About these data: all values are estimated by a machine-learned model of the named method and are neither calculated nor measured. Some random noise has been added.

Property: Eb (> 0 is attractive) for neutral defects; system: a Cd atom occupying a Ge lattice site next to a Se atom occupying a Ge lattice site in zinc-blende SiGe (an ordered alloy); surrogate HSE value: 1.7 eV.
Surrogate r²SCAN puts the segregation energy (minimum dopant energy over interface sites minus its energy within the semiconductor) for an interstitial sodium atom at the interface of germanium (111) with an overlayer of molybdenum disilicide (remark: an idealized interface) at about 0.29 eV.
The binding energy (positive if they attract) (between neutral defects) that surrogate HSE assigns to Pt at the B position adjacent to F at the N position (Pt$_{\mathrm{B}}$–F$_{\mathrm{N}}$) in hexagonal boron nitride is 5.79 eV.
The surrogate HSE prediction for the binding energy (neutral pair from neutral constituents, isolated defects minus complex) of a complex of Br on the Si site and C on the Si site in zinc-blende Si0.5Ge0.5 (an ordered alloy) is 0.77 eV.
Within surrogate r²SCAN, the interface segregation energy (referenced to the dopant inside the semiconductor, negative if the best interface site attracts it) for one silver atom in an interstitial position at an interface site in the ScPt3 (relaxed from COD 1523300)/silicon (111) stack (remark: an idealized interface) comes to -2.0 eV.
The value we adopt for the surrogate r²SCAN bulk-to-interface transfer energy (dopant energy at the best interface site minus that in the semiconductor) of the H_i defect located at the silicon (100)/amorphous SiO1.22N0.52 boundary (remark: an idealized interface; a learned potential made the glass) is -1.94 eV.
Note on the interface between iridium (001) and alumina (100) (β-gallia type) containing zirconium at a coverage of 3/4 ML (remark: not checked against measurements): relaxed interfacial work of separation with surrogate r²SCAN is 0.9 J/m2.
Estimated total vacancy-dopant binding energy for the vacancy-centred Bi4V cluster in diamond cubic Si (Fd-3m) (remark: all defects neutral) (surrogate HSE): about 7.3 eV.
The energy of segregation (dopant at the optimal interface site minus dopant in the semiconductor) obtained with surrogate r²SCAN for a substitutional tin atom at the interface of silicon (110) with an overlayer of trimolybdenum silicide (remark: an idealized interface) is about -0.3 eV.
For cadmium on silicon (100) with niobium at an interstitial site at the interface (remark: an idealized interface), the segregation energy (negative when the best interface site is more stable than a site inside the semiconductor) expected from surrogate r²SCAN is -0.3 eV.
Note on an interface holding a sheet density of 8.4e14 oxygen atoms per cm² between palladium (111) and spinel-type magnesium aluminate (001) (remark: not checked against measurements): relaxed work of adhesion with surrogate r²SCAN is 0.4 J/m2.
In the case of an overlayer of ruthenium (0001) on rutile-type osmium dioxide (110) with 8.3e14 atoms/cm² of chlorine at the buried interface (remark: not checked against measurements), the relaxed adhesion energy (work per area to split the interface, minimized over which surface keeps the impurity) from surrogate r²SCAN is 0.5 J/m2.
The surrogate HSE data give the E_bind (neutral defects, positive if bound) for the (V_Ga + Cu_i) complex in wurtzite GaN as 6.92 eV.
Here the binding energy of the complex (neutral pair from neutral constituents, isolated defects minus complex) for interstitial F next to interstitial Nb in diamond cubic Si (Fd-3m) is given by surrogate HSE as about 0.96 eV.
The surrogate HSE functional places the interstitial detachment energy (cost of moving the added interstitial far from the cluster, all species neutral) for the B_i defect added to the vacancy-dopant cluster C2V in silicon-I at 5.1 eV.
According to surrogate HSE, the Eb (neutral defects, > 0 is attractive) for Sr on Si's site next to interstitial vanadium in 3C-SiC (F-43m) equals about 2.8 eV.
At the surrogate r²SCAN level, the relaxed work of adhesion for an overlayer of chromium (110) on anti-CdI2-type tantalum hemicarbide (01-12) with a sheet density of 4.4e14 nitrogen atoms per cm² at the buried interface (remark: not checked against measurements) is about 3.9 J/m2.
Entry for a defect pair of Au in an interstitial position and Sc in an interstitial position (Au_i–Sc_i) in Si: surrogate HSE association energy (positive = bound) for neutral pair from neutral constituents = about 1.6 eV.
